Estimates for ideal, clean interfaces

compound  method  work of separation [J/m²]
orthorhombic chromium monoboride (021)/tetragonal manganese aluminum (001) stack  estimated r2SCAN+rVV10  6.38